These calculated values have been blurred a little, so none is exact

At the approximate HSE06 level, the first-neighbour pair formed by substitutional Si on the Hf site and one Si atom in place of a host Hf atom in m-HfO2 shows a fixed-charge binding energy for Si_Hf(0) + Si_Hf(+1) → Si_Hf–Si_Hf(+1) of 1.05 eV. At the approximate HSE06 level, Be on Al's site next to S on N's site in wurtzite AlN shows a neutral complex dissociation energy of 5.73 eV.